Surrogate-model predictions

Crystal  Method  Remark  Work per unit area to separate the interface into two free surfaces [J m-2]
cubic NbC (100)/orthorhombic Ca₃SiO (001) interface  ML-predicted r²SCAN+rVV10  this method failed a lab check: work of separation  1.09
orthorhombic Cu₃Ge (001)/hexagonal NbN (10-11) interface  ML-predicted r²SCAN+rVV10  -  3.01
α-Co₂Si (001)/rhombohedral Fe₂O₃ (10-11) interface  ML-predicted r²SCAN+rVV10  this method failed a lab check: work of separation  2.28
tetragonal WO₃ (001)/hexagonal GaN (10-10) interface  ML-predicted r²SCAN+rVV10  -  0.83
cubic ZnTe (111)A/hexagonal CaAgAs (10-10) interface  ML-predicted r²SCAN+rVV10  -  1
hexagonal LaGa₂ (10-11)/cubic Fe (110) interface  ML-predicted r²SCAN+rVV10  -  2.81
Pnma IrSi(010) on R-3 SbI3(0001)  ML-predicted r²SCAN+rVV10  this method failed a lab check: work of separation  0.59
tetragonal NbTe₄ (100)/hexagonal Pt₂Ge (10-11) interface  ML-predicted r²SCAN+rVV10  -  1.43